According to ML-r²SCAN+U, NiSrNO5 [C2/c] has a maximum local spin magnetic moment μ_spin within a sphere of 1.15 Bohr magnetons.

According to ML-r2SCAN meta-GGA, SnCu5Pt6 [Cmmm] has an elastic anisotropy index Aᵁ of 1.15.

At the ML-r²SCAN+rVV10 level, C4H7CuP [P-1] shows a crystal binding energy relative to isolated atoms of 4.29 eV per atom.

At the ML-r²SCAN+rVV10 level, SnInAgSe4 [I-4] shows an elastic anisotropy index Aᵁ of 1.34.

According to ML-r2SCAN meta-GGA, Au2InIr4 [R-3m] has an interband ε_2 at 2 eV of 25.5.

At the ML-r²SCAN+rVV10 level, the CaZrO3(100)/CdSnP2(110) interface shows an interface dipole of -1.03 eV.

According to ML-r²SCAN+rVV10, the ZrNi3(10-10)/SnWO4(100) interface has a minimum interfacial distance of 1.99 Å.

At the ML-r2SCAN meta-GGA level, the (11-20) surface of ordered ZnSe0.75Te0.25 [R3m] (from the bulk band edges) shows a conduction band minimum below the vacuum level of 4.14 eV.

According to ML-r²SCAN+U, Sr2PO4Cl [C2/c] has a κ_L,min of 0.93 W/(m K).

At the ML-r²SCAN with spin–orbit coupling level, InNaP2S6 [Fdd2] shows an energy separation of the spin-split valence bands of 2.53 meV.

According to ML-r²SCAN+U+rVV10, AgFeO4Te [P21/c] has a largest atom-resolved magnetic moment of 4.0 Bohr magnetons.

At the ML-r2SCAN meta-GGA level, Sr3Ir2Au2Ge4 [Immm] shows an interband ε_2 at 0.5 eV of 30.0.